Output of a DFT surrogate for known or invented materials.

Crystal  Space group  Case  Functional  Result
Ga2S3  P6/mmm  at 300 K  ML-r2SCAN+rVV10  four-phonon scattering as a percentage of all scattering of heat-carrying phonons 10.8
ScIr4Al  Pmn2_1, no. 31  -  ML-r2SCAN meta-GGA  theoretical density 15.4 g/cm³
RbHoZnTe3  Cmcm  -  ML-r2SCAN+rVV10 and r2SCAN  effective LO phonon energy ħω_LO 17.4 meV
ZrMnRuSn  F-43m  -  ML-r2SCAN meta-GGA  spin-orbit-corrected cohesive energy E_coh 4.91 eV/atom
Dy2Sc11AlGa11Co4  P1  -  ML-r2SCAN meta-GGA  lowest plasma frequency ωp 1.26 eV
YOs2Si2  I4/mmm, no. 139  -  ML-r2SCAN meta-GGA  imaginary dielectric function ε2 (interband only) at 2 eV 8.5
SrY2O4  I41  -  ML-r2SCAN meta-GGA  vibrational free energy F_vib at T = 1000 K -264 meV/atom
SrAg4IrF16  P-1, no. 2  -  ML-r2SCAN + SOC  spin-splitting energy ΔE (CB) 0.0 meV
Fe4Ru3Ge  Im-3m, no. 229  -  ML-r2SCAN meta-GGA  energy of the lowest non-ferromagnetic order relative to the ferromagnetic state 59 meV per magnetic atom
Cr3AsS4(100) surface  Pmn2_1, no. 31  from the bulk band edges  ML-HSE06 hybrid DFT  electron affinity (EA) 4.98 eV
La4Ag  I4/mmm, no. 139  -  ML-r2SCAN meta-GGA  daylight transmittance of a 10 nm film 22.6 %
GaSb3Te8S3  P4/mmm  -  ML-r2SCAN meta-GGA  Drude plasma energy (maximum over directions) 3.94 eV